Estimated by a model fitted to DFT

estimated r2SCAN+rVV10 gives the hexagonal NbB$_{2}$(10$\bar{1}$1)/tetragonal LaOF(001) interface (remark: this method failed a lab check: work of separation) a work of separation of 1.34 J/m².
estimated r2SCAN+rVV10 predicts that an Ir(001) coating on PbF$_{2}$(111) (remark: this method failed a lab check: a work of adhesion's change between two substrates) has a work of separation of 1.03 J/m².
estimated r2SCAN+rVV10 gives Pm-3m TiRu(100) on C2/m Sr2Ru3O10(10-1) a work of separation of 6.76 J/m².
estimated r2SCAN+rVV10 predicts that the tetragonal Sn(100)/orthorhombic Nb$_{3}$B$_{4}$(001) interface has a work of separation of 2.94 J/m².
estimated r2SCAN+rVV10 gives the cubic BaZrO$_{3}$(100)/hexagonal BN(0001) interface a work of separation of 0.49 J/m².
estimated r2SCAN+rVV10 gives a Co(0001) coating on AlPO$_{4}$(10$\bar{1}$2) (remark: this method failed a lab check: a work of adhesion's change between two substrates) a work of separation of 1.14 J/m².
estimated r2SCAN+rVV10 gives the cubic CoSi$_{2}$(110)/orthorhombic In$_{4}$Te$_{3}$(010) interface (remark: this method failed a lab check: work of separation) a work of separation of 0.96 J/m².
estimated r2SCAN+rVV10 predicts that the monoclinic Pt$_{3}$Si(11$\bar{1}$)/AlB2-type ThNi$_{2}$(10$\bar{1}$0) interface has a work of separation of 3.97 J/m².
estimated r2SCAN+rVV10 gives the cubic Laves phase YNi$_{2}$(111)/trigonal BaMg$_{2}$As$_{2}$(0001) interface (remark: this method failed a lab check: work of separation) a work of separation of 2.14 J/m².
estimated r2SCAN+rVV10 predicts that the B$_{27}$-TiB(001)/orthorhombic RuB$_{2}$(100) interface has a work of separation of 4.41 J/m².
estimated r2SCAN+rVV10 predicts that the trigonal Ta$_{2}$C(0001)/cubic ZrRu(111) interface has a work of separation of 4.86 J/m².
estimated r2SCAN+rVV10 gives Fm-3m Co2MnGe(100) on P42/mnm RuO2(100) a work of separation of 3.38 J/m².